ML estimates (not simulated directly):

formula, space group, case, theory, remark, result
"TiO2-La2O3-HfO2 glass (25 mol% La2O3 and 11.2 mol% HfO2, balance TiO2)", -, -, ML-r²SCAN+rVV10, a learned potential made the glass, ρ 5.5 g/cc
NRu9Cu2, P4/mmm, -, ML-DFT (r2SCAN), -, intraband plasma frequency 5.0 eV
La3ThO5N, P-3m1, -, ML-hybrid DFT (HSE06), without LO-TO splitting, ω_max(Γ) 594 cm^-1
TiAl2 contact to H-terminated diamond(100), -, -, ML-r²SCAN with HSE06 band edges, this method failed a lab check, ΦBn 4.9 eV
Nb6Rh7, R-3m, -, ML-DFT (r2SCAN), -, bulk resistivity at room temperature 99 micro-ohm cm
BaMgBiF, P4/nmm, O-for-F substitution, ML-r²SCAN+rVV10 with HSE06 band edges, further charges may be stable, (0/−1) defect level above the top of the valence band 0.0 eV
amorphous Ga33Ge21Te31Se15, -, -, ML-r²SCAN+rVV10, a learned potential made the glass, formation energy -0.2 eV per atom
Cu5Co2O8, Cm, -, ML-r²SCAN+U, -, bulk modulus B 135 GPa
Ge57S33Ga8Si2 glass, -, -, an ML model of a learned potential, -, ρ 4.1 g/cc
TbRhIn (10-11), P-62m, -, ML-DFT (r2SCAN), -, WF 3.5 eV
ruthenium(0001) coating on hafnium silicate (101), -, -, ML-r²SCAN+rVV10, this method failed a lab check, work of separation 1.4 J/m^2
tetragonal calcium peroxide (001)/tetragonal cadmium tin arsenide (110) heterostructure, -, -, ML-r²SCAN+rVV10 with HSE06 band edges, -, valence-band edge of CaO2 above that of CdSnAs2 -1.5 eV
In2GaUO6 (10-1), P21/c, from the bulk band edges, ML-hybrid DFT (HSE06), -, valence band maximum below the vacuum level 5.5 eV
ScCrO3, R-3, -, ML-DFT (r2SCAN), -, formation energy -3.1 eV per atom
Ba3Cu2O (10-10), P-6m2, -, ML-r²SCAN+rVV10, -, WF 2.3 eV
BaNbBrO6, P312, -, ML-DFT (r2SCAN), -, formation energy -1.9 eV per atom